Predictions of a model fitted to DFT.

When tetragonal SnZn₂La₂Ge (space group I4/mmm) is calculated with ML-r2SCAN, the mean imaginary part of the interband dielectric function from 800 to 2500 nm is 23.3.
We ran ML-r2SCAN on orthorhombic TaYHf₆ (space group Amm2) and found that its mean imaginary part of the interband dielectric function from 800 to 2500 nm is 43.8.
When orthorhombic Ga₂Tl₄Y₃Sb₆ (space group Imm2) is calculated with ML-r2SCAN+rVV10, the mean imaginary part of the interband dielectric function from 800 to 2500 nm is 23.5.
We ran ML-r2SCAN on Pd2RhCu (space group Fmmm) and found that its mean imaginary part of the interband dielectric function from 800 to 2500 nm is 66.4.
When tetragonal PdIr₄Zr₅ (space group P4/mmm) is calculated with ML-r2SCAN, the mean imaginary part of the interband dielectric function from 800 to 2500 nm is 36.3.
We ran ML-r2SCAN on Ca2Zr4CuRh3 (space group P-4m2) and found that its mean imaginary part of the interband dielectric function from 800 to 2500 nm is 33.9.
We ran ML-r2SCAN on Zr2Pd (space group Cmcm) and found that its mean imaginary part of the interband dielectric function from 800 to 2500 nm is 49.3.
We ran ML-r2SCAN on tetragonal Ga₆RhTi (space group P4/mmm) and found that its mean imaginary part of the interband dielectric function from 800 to 2500 nm is 38.3.
When Pd2Ag (space group I4/mmm) is calculated with ML-r2SCAN, the mean imaginary part of the interband dielectric function from 800 to 2500 nm is 33.2.
When hexagonal Ir₁₉Ni₆Lu₉Y₃ (space group P-6m2) is calculated with ML-r2SCAN, the mean imaginary part of the interband dielectric function from 800 to 2500 nm is 55.0.
We ran ML-r2SCAN on hexagonal Ga₃Zn₃Ir₂Co (space group P-62m) and found that its mean imaginary part of the interband dielectric function from 800 to 2500 nm is 39.9.
We ran ML-r2SCAN on LaMg2Sn2 (space group I4/mmm) and found that its mean imaginary part of the interband dielectric function from 800 to 2500 nm is 22.1.